ML-DFT-r2SCAN predicts that YCrB4 (Pbam) (temperature: 300 K) has a heat-capacity-weighted relative anharmonic linewidth (% of phonon frequency) of 0.3.
ML-DFT-r2SCAN predicts that Eu4CoAl3 (Pmm2) has a density of electronic states at εF of 1.0 per eV per atom.
ML-DFT-r2SCAN predicts that LiRu2B2 (Cmmm) has an absorption cross section per particle volume (C_abs/V) for a small sphere immersed in water, 400 to 700 nm of 13 μm²/μm³.
ML-DFT-r2SCAN gives Sr2Fe2O4Te (C2/c) a VB1–VB2 splitting in the spin channel of the VBM of 0.15 eV.